Machine-learning estimates, not calculations

Task: estimate the surrogate DFT-HSE06 result for Mg on B's site next to interstitial Co in BN in F-43m (remark: shallow levels aren't counted).
Answer: transition level below conduction band (+1/0) 3.05 eV

Task: estimate the estimated DFT-HSE06 result for Fe on La's site next to P on La's site in rhombohedral LaAlO3 in R-3c (remark: shallow levels aren't counted).
Answer: transition level below conduction band (-1/-3) 1.09 eV